Rough figures, taken from calculations and perturbed at random

approximate HSE06 predicts that a single N atom replacing O and Ti substituting for Hf on neighbouring sites in m-HfO2 (remark: the host may rearrange around N_O–Ti_Hf(+5); N_O(+5) may not be converged) has a binding energy (attraction positive) for N_O(+5) + Ti_Hf(0) → N_O–Ti_Hf(+5) of 0.96 eV.

approximate HSE06 gives the In_Ga-Li_Ga pair in wurtzite GaN [P63mc] a binding energy (positive if they attract) (In_Ga(0) + Li_Ga(0) → In_Ga–Li_Ga(0)) of 0.35 eV.

approximate HSE06 gives the Al_Hf-Si_Hf complex in HfZrO4 [Pc] (an ordered alloy) a complex binding energy, Al_Hf(0) + Si_Hf(0) → Al_Hf–Si_Hf(0) of 0.72 eV.

approximate HSE06 gives a complex of Zn at a site normally held by Al and the Zn-on-Al substitution at nearest-neighbour separation in wurtzite AlN [P63mc] a complex binding energy, Zn_Al(0) + Zn_Al(0) → Zn_Al–Zn_Al(0) of 0.06 eV.

approximate HSE06 predicts that the Ga_Si-V_Si complex in 4H-SiC [P63mc] (remark: Ga_Si–v_Si(-1) can rearrange into a lower defect; Ga_Si–v_Si can rearrange into a lower defect; v_Si can rearrange into a lower defect) has an energy released by the reaction Ga_Si(-1) + v_Si(0) → Ga_Si–v_Si(-1) of 0.1 eV.

approximate HSE06 predicts that a nearest-neighbor pair of N substituting for O and Cl at an O site in monoclinic Ga2O3 has a binding energy of the pair in charge state +2 of -0.6 eV.

approximate HSE06 predicts that C at an interstitial site and Zn on the Si sublattice side by side in Si-I (remark: Zn_Si–C_i can rearrange into a lower defect) has an energy lowering upon pairing, Zn_Si(-2) + C_i(0) → Zn_Si–C_i(-2) of 1 eV.